Surrogate-model predictions

Task: estimate the ML-r2SCAN result for Ag in interstitial configuration in charge state 0 in Al2O3 (corundum).
Answer: migration barrier 1.27 eV

Q: What does estimated r2SCAN give for interstitial manganese diffusion in ZnO (space group P63mc) (wurtzite, charge +3)?
A: The energy barrier for diffusion (excluding formation) is 0.86 eV.

Q: What does ML-estimated r2SCAN give for the interstitial Sb atom with charge +1 in ZrO2 (space group P21/c) (monoclinic)?
A: The rate-limiting migration barrier is 2.42 eV.

Task: estimate the estimated HSE06 result for O-site N with an adjacent O vacancy, q = +3 in LiTaO3 (rhombohedral).
Answer: rate-limiting migration barrier 1.74 eV

Task: estimate the ML-estimated r2SCAN result for interstitial Ge in charge state +2 in garnet Y3Al5O12.
Answer: activation energy for migration 0.9 eV

Task: estimate the ML-estimated HSE06 result for the Ga interstitial in the 0 charge state in Ge (space group Fd-3m) (diamond-cubic).
Answer: rate-limiting migration barrier 0.93 eV

Task: estimate the surrogate r2SCAN result for interstitially diffusing Cd with charge +2 in cubic BN.
Answer: energy barrier for diffusion (excluding formation) 1.46 eV

Q: What does estimated HSE06 give for Hf(Y) diffusing via V(Y) in the -2 charge state in YOF (space group R-3m) (rhombohedral)?
A: The diffusion barrier is 3.3 eV.